Estimates, from a fitted model

# ML-estimated thermal conductivity κ [W/(m K)]; ML-estimated enthalpy of formation from the elements [eV/atom]; ML-estimated melting point [K]; ML-estimated hardness [GPa]
Bi3Ca8GdO16Pd is 1.32, -2.57, 1700, 5.3
Lu0.97Eu0.03F3 is 3.39, -4.38, 1500, 3.3
Ba2Eu3La6O18Ti2 is 1.71, -3.60, 2200, 6.9
Cr2S4Si is 2.11, -0.85, 1400, 4.0
Ca3S7Zr2 is 1.73, -2.09, 1700, 2.9
CuFe3InO7 is 5.7, -1.59, 1600, 8
Cs0.3K0.7I is 1.22, -1.71, 880, 0.12
H9C3SeBr (P21/m) is 1.70, -0.16, 300, 1.1
Pr2S4Zn (I-43d) is 1.48, -1.98, 1700, 3.3
BaMo2O7 is 1.92, -2.36, 1100, 3.3
AgPY is 1.97, -1.04, 1800, 3.8
GdRb9S6 (I4/mcm) is 0.89, -1.44, 1200, 0.66
BrO4Re3 is 5.3, -1.36, 1300, 6.8
BrPt is 9.4, -0.21, 780, 1.0
Br12P2Pt3 is 1.12, -0.39, 430, 1.0
SrTe3 is 2.01, -0.95, 1100, 1.4
Rb2.2Cs0.8GdI6 is 0.54, -1.69, 890, 0.52
KO2Tb is 4.68, -3.04, 2200, 4.0
ZnSnP1.1As0.9 is 3.55, -0.28, 1100, 5.6
CeF5Rb is 1.77, -3.72, 830, 2.3
CuNdOSb is 10.6, -1.77, 1600, 4.2
LaNaTe2 is 1.58, -1.57, 1400, 1.2
HfNiSb is 11.0, -0.67, 1800, 5.2
Cu3Sb0.7Y0.3Se3 is 0.496, -0.42, 1000, 2.1